# Learned estimates of DFT results for real and hypothetical materials (not simulated directly)

Formula, Symmetry, Case, Method, Remark, Result
Cs3KN6Re2, Cm, -, ML-DFT (r2SCAN), -, optical dielectric constant calculated with r2SCAN 4.19
orthorhombic germanium monosulfide (100) with a tetragonal tungsten disilicide (001) overlayer, -, -, ML-r2SCAN+rVV10, this method failed a lab check, interface separation energy 1.05 J/m2
Co3In3P4, Im-3m, -, ML-r2SCAN+rVV10, -, plasma energy 2.67 eV
Ca8O10PbSn, P63/m, -, ML-DFT (r2SCAN), -, shear modulus of elasticity 52 GPa
O-terminated diamond(001)–titanium disilicide interface, -, -, ML-DFT (r2SCAN), -, γ_int -3.87 J/m2
BaBrO12Ta4Tl, Cm, -, ML-DFT (r2SCAN), -, shear modulus of elasticity 68 GPa
orthorhombic Ca3VN3(010) with a hexagonal palladium monotelluride (0001) overlayer, -, -, ML-r2SCAN+rVV10, this method failed a lab check, interface separation energy 1.29 J/m2
H8K3Mg2Na, P-1, -, ML-DFT (r2SCAN), -, formation energy from the elements -0.30 eV atom⁻¹
Al3Pd2Rh3, Immm, -, ML-DFT (r2SCAN), -, formation energy from the elements -0.83 eV atom⁻¹
SrO2 (strontium peroxide), P63/mmc, -, ML-DFT (r2SCAN), -, optical dielectric constant 2.99
Cd4MgS5, P3m1, -, ML-GW (G0W0@r2SCAN), -, estimated E_gap 2.74 eV
a-Ge35Si14Te51, -, -, ML-r2SCAN+D3, a learned potential made the glass, energy of formation 0.07 eV atom⁻¹
Cu (copper), -, V in dilute solid solution, ML-DFT (r2SCAN), -, heat of solution ΔH_sol from the pure element 0.81 eV
ClO3SeY, P21/m, -, ML-hybrid DFT (HSE06), without LO-TO splitting, highest-frequency Γ mode without LO–TO splitting 896 cm-1
β-(Al0.25Ga0.75)2O3–β-Al0.5In0.5GaO3 heterointerface grown on β-Al1.25In0.25Ga0.5O3(−201), -, -, an ML model of a dielectric-dependent hybrid + SOC, this method failed a lab check, valence band step from β-Al0.5In0.5GaO3 to β-Al0.5Ga1.5O3 -0.48 eV
SeTe2, P63mc, F-for-Se substitution (F_Se), ML-r2SCAN+rVV10 with HSE06 band edges, further charges may be stable, (+/0) charge transition level above the VBM 0.77 eV
Ba2AlAg2RhF12, P312, -, ML-hybrid DFT (HSE06), -, optical dielectric constant 2.30
Mn3Ni3Rh2, P4/mmm, (111)-oriented surface, ML-DFT (r2SCAN), -, work function 4.42 eV
Li2MoTe3, P-1, -, ML-DFT (r2SCAN), -, plasma energy 0.98 eV
B3Li17Ni13O33, I4/mcm, -, ML-r2SCAN+U and HSE06, -, optical dielectric constant 4.93
La0.5Y0.5Al0.5In0.5O3/SrZr0.25Ti0.75O3 on AgNbO3(001), -, -, an ML model of a dielectric-dependent hybrid + SOC, this method failed a lab check, conduction band step from La0.5Y0.5Al0.5In0.5O3 to SrZr0.25Ti0.75O3 -2.50 eV
LuNb3O12Y2, Cm, -, ML-DFT (r2SCAN), -, optical dielectric constant 4.79
Ru5Si3, P63/mcm, (0001) surface, ML-RPBE, -, H adsorption energy (RPBE) -0.44 eV
amorphous 51TiO2–33SiO2–16HfO2 (mol%), -, -, ML-r2SCAN with HSE06's shift, a learned potential made the glass; this method failed a lab check, estimated E_Tauc 4.33 eV
LaPt5 on BP(110), -, -, ML-DFT (r2SCAN), -, γ_int 1.20 J/m2
PbSc3Te2, Fm-3m, -, ML-DFT (r2SCAN), -, ρ(300 K) 36.2 micro-ohm cm
amorphous SiO2–HfO2 dielectric stack whose Be–La–O interlayer contains 3.6×10¹⁴ cations per square centimetre (50% Be and 50% La), -, -, ML-DFT (r2SCAN), a learned potential made the glass; this method failed a lab check; the HfO2 is largely crystalline, Vt shift -0.354 V
fluorite-type dysprosium dihydride (111) on top of orthorhombic silver thioarsenate (010), -, -, ML-r2SCAN+rVV10 with HSE06 band edges, this method failed a lab check; 4f levels left out, φBn 0.48 eV
C6Sn5, C2/c, (510)-oriented surface, ML-RPBE, -, work function 4.09 eV
Sb2P2O7, Fmm2, -, ML-r2SCAN+U, without LO-TO splitting, highest-frequency Γ mode without LO–TO splitting 1186 cm-1
Al10Mo4Sc5Ta2, P31m, (10-10)-oriented surface, ML-DFT (r2SCAN), -, surface energy γ 1.76 J/m2
palladium(100) contact to 1L tin monoxide, -, -, ML-r2SCAN+rVV10 with HSE06 band edges, this method failed a lab check, φBn 2.08 eV